Estimates from a network trained on simulations for known or invented materials (not first-principles results)

ML-r²SCAN predicts that Nb6TaZn (Amm2, No. 38) has a plasma frequency ωp of 5.05 eV.
ML-r²SCAN gives a Fe3Cd/a-HfO2 gate stack, with 7 interfacial O atoms per nm² (remark: a learned potential made the glass; this method failed a lab check) an effective work function of the metal on the dielectric of 4.67 eV.